Be5Sb2Te2S6 (P-3m1), (0001) surface, from the bulk band edges | ML-HSE06 hybrid DFT | ionisation energy 5.17 eV